Output of a DFT surrogate for materials that may not exist (not first-principles results)

crystalline MoTa on amorphous Al2O3 with 2 O/nm² between them was studied in ML-r2SCAN (remark: a learned potential made the glass; this method failed a lab check), where its effective work function equals 4.15 eV. Sb3Pd on amorphous Al2O3 was studied in ML-r2SCAN (remark: a learned potential made the glass; this method failed a lab check), where its effective work function equals 4.69 eV. Within ML-r2SCAN, a Hf₃Ba gate electrode on ZrO₂ (remark: a learned potential made the glass; this method failed a lab check) is found to have an effective work function of 3.55 eV. Within ML-r2SCAN, a Bi₃Co gate electrode on HfO₂, with 2 O/nm² at the interface (remark: a learned potential made the glass; this method failed a lab check) is found to have an effective work function of 4.71 eV. Within ML-r2SCAN, CdSr on amorphous HfO2 (remark: a learned potential made the glass; this method failed a lab check) is found to have an effective work function of 3.25 eV. Within ML-r2SCAN, a Mo₃Pb gate electrode on SiO₂ (remark: a learned potential made the glass; this method failed a lab check) is found to have an effective work function of 4.18 eV. Within ML-r2SCAN, La3Nb on amorphous Al2O3 (remark: a learned potential made the glass; this method failed a lab check) is found to have an effective work function of 3.40 eV. Within ML-r2SCAN, a HfTa gate electrode on HfSiO₄, with 4.5 O/nm² at the interface (remark: a learned potential made the glass; this method failed a lab check) is found to have an effective work function of 4.00 eV. Zr3Cr on amorphous SiO2 was studied in ML-r2SCAN (remark: a learned potential made the glass; this method failed a lab check), where its effective work function equals 3.61 eV. a Fe₃Y gate electrode on ZrO₂ was studied in ML-r2SCAN (remark: a learned potential made the glass; this method failed a lab check), where its effective work function equals 3.64 eV. Within ML-r2SCAN, a largely disordered IrPb gate electrode on Al₂O₃, with 2 O/nm² at the interface (remark: a learned potential made the glass; this method failed a lab check) is found to have an effective work function of 4.53 eV. a Ga₃Zr gate electrode on HfO₂ was studied in ML-r2SCAN (remark: a learned potential made the glass; this method failed a lab check), where its effective work function equals 3.80 eV. Within ML-r2SCAN, a crystalline Mo₃Zn gate electrode on ZrO₂, with 7 O/nm² at the interface (remark: a learned potential made the glass; this method failed a lab check) is found to have an effective work function of 4.50 eV. a Co₃Ir gate electrode on HfO₂, with 4.5 O/nm² at the interface was studied in ML-r2SCAN (remark: a learned potential made the glass; this method failed a lab check), where its effective work function equals 5.10 eV. largely disordered RuTa on amorphous Al2O3 was studied in ML-r2SCAN (remark: a learned potential made the glass; this method failed a lab check), where its effective work function equals 4.12 eV. a Cu₃Al gate electrode on ZrO₂ was studied in ML-r2SCAN (remark: a learned potential made the glass; this method failed a lab check), where its effective work function equals 3.96 eV.